CuNpSbS4 (Imma) by ML-HSE06 -> predicted E_g^dir 1.2 eV
Gd7Lu3B4O21 (P312, #149) by ML-HSE06 -> predicted E_g^dir 5.8 eV
Fe2SBr2 (P21/m, #11) by ML-r2SCAN+rVV10 -> predicted E_g^dir 0.9 eV
Li2CaMo6Se8 (P-1, #2) by ML-HSE06 -> predicted E_g^dir 2.0 eV
SrInAlS4 (P3) by ML-r2SCAN+rVV10 -> predicted E_g^dir 2.9 eV
FrNiSn2MoPdF13 (P1) by ML-r2SCAN+U -> predicted E_g^dir 1.5 eV
VRhSbO6 (P-31c) by ML-HSE06 -> predicted E_g^dir 1.8 eV
Sr2Zr3AlO4F11 (P-4m2, #115) by ML-HSE06 -> predicted E_g^dir 6.4 eV
Cs2Cu3SbO8 (P-1, #2) by ML-r2SCAN+U -> predicted E_g^dir 1.2 eV
V(SO4)F3 (P212121, #19) by ML-HSE06 -> predicted E_g^dir 3.2 eV
CuSiO3 (Pn-3, #201) by ML-HSE06 -> predicted E_g^dir 4.3 eV
KLa(CO3)2 (C2/c, #15) by ML-r2SCAN -> predicted E_g^dir 5.0 eV